ML estimates for materials that may not exist

Formula	Symmetry	System	Functional	Median free path (heat carriers) [nm]
tetragonal Sb2Sr4Te	I-42d	T/K = 300	ML-r2SCAN+rVV10	14.1
monoclinic AgAlSe3Zn	Cm	T/K = 300	ML-r2SCAN+rVV10	27.1
monoclinic ordered Mg0.5Zn0.5Te	Cm	T/K = 300	ML-r2SCAN+rVV10	171
monoclinic BeHgMg2Se2Te2	P21	T/K = 300	ML-r2SCAN+rVV10	52
Li8IrW7O24	P-1	at 300 K	ML-DFT-r2SCAN	35.7
monoclinic LaO4P	P21/m	T/K = 300	ML-DFT-r2SCAN	15.6
tetragonal N4Na6W	P42/nmc	T/K = 300	ML-DFT-r2SCAN	31.5
Ba2ZnSbN	P21/m	at 300 K	ML-r2SCAN+rVV10	24.0
monoclinic Bi3LaS6	P21/m	T/K = 300	ML-DFT-r2SCAN	22.8
orthorhombic CuLi2O4Si	Pnma	T/K = 300	ML-DFT-r2SCAN	54
monoclinic MgO8RaS2	C2/m	T/K = 300	ML-r2SCAN+U	3.27
orthorhombic Sc2Se2Te	Immm	T/K = 300	ML-DFT-r2SCAN	27.4
monoclinic AgLiLu2Mg8S12	Cc	T/K = 300	ML-r2SCAN+rVV10	9.3
rhombohedral BiRbSe2	R-3m	T/K = 300	ML-r2SCAN+rVV10	10.0
monoclinic Co3S6Sb2Sc3Te6	P21	T/K = 300	ML-DFT-r2SCAN	26.5
monoclinic H6Ir3Sb2TaY2	P21	T/K = 300	ML-DFT-r2SCAN	30.0